Surrogate-model predictions

{"compound": "zinc-blende GaAs", "space_group": "F-43m", "system": "C on As's site next to F on As's site", "method": "ML-HSE06 hybrid DFT", "Eb (positive = bound) for C_As^{-} + F_As^{2+} ⇌ (C_As-F_As)^{+} [eV]": 0.63}
{"compound": "C-type Sc2O3", "system": "Mg_Sc-Mn_i associate", "method": "ML-estimated HSE06 hybrid DFT", "Eb (positive = bound) for EF at the CBM [eV]": -0.01}
{"compound": "polar orthorhombic HfO2", "space_group": "Pca2_1, #29", "system": "Nb_Hf-O_i associate", "method": "ML-predicted HSE06 hybrid DFT", "Eb (positive = bound) for Nb_Hf^{+} + O_i^{0} ⇌ (Nb_Hf-O_i)^{+} [eV]": 0.05}
{"compound": "diamond (C)", "system": "B_C-O_i associate", "method": "surrogate HSE06 hybrid DFT", "Eb (positive = bound) for B_C^{-} + O_i^{2-} ⇌ (B_C-O_i)^{3-} [eV]": -1.49}
{"compound": "corundum (Al2O3)", "system": "Ni_Al-O_i associate", "method": "ML-predicted HSE06 hybrid DFT", "Eb (positive = bound) for EF at midgap [eV]": 0.67}
{"compound": "h-BN", "system": "Be_B-Sc_B associate", "method": "surrogate HSE06 hybrid DFT", "Eb (positive = bound) for neutral defects [eV]": 1.09}
{"compound": "c-Si", "system": "Ag_Si-B_Si associate", "method": "ML-HSE06 hybrid DFT", "Eb (positive = bound) for EF at the VBM [eV]": 0.73}
{"compound": "HfZrO4", "space_group": "Pc, #7", "system": "N_O-P_O associate, ordered alloy structure", "method": "surrogate HSE06 hybrid DFT", "Eb (positive = bound) for N_O^{-} + P_O^{-} ⇌ (N_O-P_O)^{2-} [eV]": -0.1}
{"compound": "zinc-blende GaSb", "space_group": "F-43m", "system": "Cl on Sb's site next to interstitial O", "method": "surrogate HSE06 hybrid DFT", "Eb (positive = bound) for Cl_Sb^{2+} + O_i^{0} ⇌ (Cl_Sb-O_i)^{2+} [eV]": 0.51}
{"compound": "β-Si3N4", "system": "Mn_i-Na_i associate", "method": "ML-estimated HSE06 hybrid DFT", "Eb (positive = bound) for Mn_i^{-} + Na_i^{+} ⇌ (Mn_i-Na_i)^{0} [eV]": 1.33}
{"compound": "wurtzite GaN", "system": "Ge_Ga-Mn_Ga associate", "method": "estimated HSE06 hybrid DFT", "Eb (positive = bound) for Ge_Ga^{+} + Mn_Ga^{+} ⇌ (Ge_Ga-Mn_Ga)^{2+} [eV]": -0.35}
{"compound": "beta-Ga2O3", "system": "Ge_Ga-Ga_i associate", "method": "ML-HSE06 hybrid DFT", "Eb (positive = bound) for EF at midgap [eV]": -1.07}
{"compound": "rutile GeO2", "system": "Sn_Ge-H_i associate", "method": "surrogate HSE06 hybrid DFT", "Eb (positive = bound) for Sn_Ge^{0} + H_i^{+} ⇌ (Sn_Ge-H_i)^{+} [eV]": 0.01}
{"compound": "cubic In2O3", "system": "Be_In-Si_In associate", "method": "ML-HSE06 hybrid DFT", "Eb (positive = bound) for Be_In^{+} + Si_In^{+} ⇌ (Be_In-Si_In)^{2+} [eV]": 0.76}
{"compound": "rhombohedral perovskite LaAlO3", "system": "N_O-Sb_Al associate", "method": "ML-predicted HSE06 hybrid DFT", "Eb (positive = bound) for N_O^{0} + Sb_Al^{2+} ⇌ (N_O-Sb_Al)^{2+} [eV]": 0.35}
{"compound": "zincblende ZnTe", "system": "Be_Zn-S_Te associate", "method": "ML-estimated HSE06 hybrid DFT", "Eb (positive = bound) for Be_Zn^{0} + S_Te^{0} ⇌ (Be_Zn-S_Te)^{0} [eV]": 0.01}
{"compound": "InGaZnO4", "space_group": "P2/m, #10", "system": "S_O-F_i associate, ordered alloy structure", "method": "surrogate HSE06 hybrid DFT", "Eb (positive = bound) for S_O^{0} + F_i^{-} ⇌ (S_O-F_i)^{-} [eV]": 0.32}
{"compound": "2H-WS2", "space_group": "P6_3/mmc, #194", "system": "N_i-Na_i associate", "method": "ML-estimated HSE06 hybrid DFT", "Eb (positive = bound) for EF at the CBM [eV]": 1.02}
{"compound": "3C-SiC", "system": "Ge_Si-Be_i associate", "method": "estimated HSE06 hybrid DFT", "Eb (positive = bound) for Ge_Si^{0} + Be_i^{2+} ⇌ (Ge_Si-Be_i)^{2+} [eV]": 0.13}
{"compound": "zincblende CdTe", "system": "Ge_Cd-S_Te associate", "method": "ML-estimated HSE06 hybrid DFT", "Eb (positive = bound) for Ge_Cd^{0} + S_Te^{0} ⇌ (Ge_Cd-S_Te)^{0} [eV]": 0.4}
{"compound": "MgO", "space_group": "Fm-3m, #225", "system": "B_Mg-Co_i associate", "method": "ML-estimated HSE06 hybrid DFT", "Eb (positive = bound) for B_Mg^{+} + Co_i^{+} ⇌ (B_Mg-Co_i)^{2+} [eV]": 0.95}
{"compound": "cuprite (Cu2O)", "system": "K_Cu-Nb_Cu associate", "method": "estimated HSE06 hybrid DFT", "Eb (positive = bound) for K_Cu^{0} + Nb_Cu^{2+} ⇌ (K_Cu-Nb_Cu)^{2+} [eV]": 0.19}
{"compound": "diamond-cubic Ge", "system": "Br_Ge-H_i associate", "method": "estimated HSE06 hybrid DFT", "Eb (positive = bound) for neutral defects [eV]": 1.86}
{"compound": "HfSiO4", "space_group": "I41/amd", "system": "vacancy of O next to a vacancy of Si", "method": "ML-predicted HSE06 hybrid DFT", "Eb (positive = bound) for V_O^{2+} + V_Si^{0} ⇌ (V_O-V_Si)^{2+} [eV]": 3.13}